Machine-learning estimates, not calculations

film of CuZn(110) on WB(110) | estimated r2SCAN+rVV10 (remark: this method has passed no lab check, and failed one on pairs that react) | work of interfacial separation per unit area 2.94 J/m²
CoPt(100)/hexagonal Co(0001) | estimated r2SCAN+rVV10 | interface separation energy 4.15 J/m²
Pr2O2Te(103)/BaTe3(100) | estimated r2SCAN+rVV10 | interface separation energy 0.61 J/m²
FeNi3(100)/UO2F2(0001) | estimated r2SCAN+rVV10 (remark: this method failed a lab check: work of separation) | interface separation energy 1.3 J/m²